La9Sc3Al15In3Bi (P63/mcm) / ML-r²SCAN+rVV10 / C11 124 GPa
S4Zr5 (#87) / ML-DFT-r2SCAN / C11 132 GPa
Sc2InAl (I4/mmm) / ML-DFT-r2SCAN / C11 114 GPa
Ga4Mo3Pt (#47) / ML-DFT-r2SCAN / C11 277 GPa
Zn4MgTe5 (P3m1) / ML-r²SCAN+rVV10 / C11 80 GPa
BaIr2RhZn (#123) / ML-DFT-r2SCAN / C11 227 GPa
Y4NiMg3 (Pmmm) / ML-DFT-r2SCAN / C11 71 GPa
LaV2N4 (Cmcm) / ML-DFT-r2SCAN / C11 374 GPa